A fitted model's guesses for materials that may not exist.

ML-DFT (r2SCAN) predicts that tetragonal intermetallic Mg5Al4Au (P4/mmm) has a mean interband ε2 from 800 to 2500 nm of 49.0.